At the ML-r²SCAN level, CoPd2Ru3 (P4/mmm) shows an ωp of 5.64 eV.

At the ML-r2SCAN+rVV10 level, Nb2Mg5O10 (Pc) shows a G-modulus of 82 GPa.

According to ML-r²SCAN, AgY3 (R3) has a G-modulus of 18.3 GPa.

At the ML-r2SCAN+rVV10 with HSE06 band edges level, the CuAu (101)/Li3PO4 (110) interface shows a Schottky barrier height for electrons of 5.02 eV.